Approximate values: calculated results with some random noise added.

With approximate r2SCAN+rVV10 with HSE06 band edges, the conduction band step from the substrate to the film for F-43m InSb(110) on R-3m RbTbSe2(10-14) (remark: 4f levels left out) is -1.39 eV.
Note that the approximate HSE06 metastable (+3/+2) thermodynamic transition level below the conduction band edge for an oxygen divacancy in sinoite (disilicon dinitride oxide) is about 6.95 eV.
Within approximate r2SCAN, the interfacial segregation energy relative to bulk InP for a substitutional Bi impurity (As or P site) at the In₀.₅Ga₀.₅As/InP(001) interface (0.72 x 10^14 cm^-2) comes to -0.02 eV.
The value we adopt for the approximate r2SCAN lowest energy found at a separation of 5.08 Å relative to the nearest-neighbor pair (charge state +3) of a W-on-In substitution complexed with an Al-on-In substitution in bixbyite indium oxide is about 0.44 eV.
Going by approximate r2SCAN+rVV10 with HSE06 band edges, the Schottky barrier to the valence band for Ba₃SnO(100) on tetragonal BaTiO₃(110) (remark: this method failed a lab check: a barrier's change between two metals on one substrate) should be 3.28 eV.
Note on P21/c Pb2O3(100) on Cc BiScO3(010): conduction band step from the substrate to the film with approximate r2SCAN+rVV10 with HSE06 band edges is about -1.51 eV.
Approximate HSE06 predicts the association energy for neutral pair from neutral constituents (isolated defects minus complex) for a Zr-on-Al substitution complexed with a Ca-on-Al substitution in α-alumina (R3̄c) to be 5.90 eV.
The table lists the approximate r2SCAN+rVV10 with HSE06 band edges conduction band step from the bottom layer to the top layer for a MoSeS/MoS₂ heterobilayer as -0.18 eV.
If you need the 3D migration barrier for Pdᵢ migration in silicon carbide (SiC) (F4̄3m, 3C, net charge 0), approximate HSE06 gives 1.73 eV.
Q: What is the approximate HSE06 association energy for neutral pair from neutral constituents (isolated defects minus complex) for a C-on-Si substitution complexed with a C-on-Si substitution in zincblende SiGe (atomically ordered alloy) (remark: C_Si–C_Si can rearrange into a lower defect; C_Si(0) can rearrange into a lower defect)? A: -0.13 eV.
